Neural-network predictions for real and hypothetical materials (not calculations)

When La0.57Si0.43O1.71 glass is calculated with ML-r2SCAN with HSE06's shift (remark: a learned potential made the glass; this method failed a lab check), the predicted Tauc gap is 6.04 eV.
When bismuth lanthanum oxynitride glass (Bi0.6La0.4O1.245N0.17) is calculated with ML-r2SCAN with HSE06's shift (remark: a learned potential made the glass; this method failed a lab check), the predicted Tauc gap is 2.86 eV.
When amorphous As52Ge14Se34 is calculated with ML-r2SCAN with HSE06's shift (remark: a learned potential made the glass; this method failed a lab check), the predicted Tauc gap is 1.16 eV.
When amorphous Si51Zr40Y9 oxide is calculated with ML-r2SCAN with HSE06's shift (remark: a learned potential made the glass; this method failed a lab check), the predicted Tauc gap is 5.66 eV.